Estimates from a network trained on simulations for real and hypothetical materials (not calculations).

## solid solution of lanthanum in nickel at a temperature of 450 K
ML-r²SCAN results
ΔG_seg (bulk → GB): -2.20 eV

## solid solution of gallium in aluminum at a temperature of 700 K
ML-r²SCAN results
ΔG_seg (bulk → GB): -0.24 eV

## solid solution of thallium in nickel at a temperature of 700 K
ML-r²SCAN results
ΔG_seg (bulk → GB): -0.97 eV

## solid solution of titanium in molybdenum at a temperature of 450 K
ML-r²SCAN results
ΔG_seg (bulk → GB): -0.13 eV

## Mo in Al at 650 K
ML-r²SCAN results
ΔG_seg (bulk → GB): -0.34 eV

## N in Ni at 750 K
ML-r²SCAN results
ΔG_seg (bulk → GB): -0.82 eV

## solid solution of iron in copper at a temperature of 800 K
ML-r²SCAN results
ΔG_seg (bulk → GB): -0.14 eV

## solid solution of osmium in platinum at a temperature of 450 K
ML-r²SCAN results
ΔG_seg (bulk → GB): 0.00 eV